the PtGe/SiGe(110) contact was studied in ML-DFT (r2SCAN), where its γ_int equals 0.53 J m-2.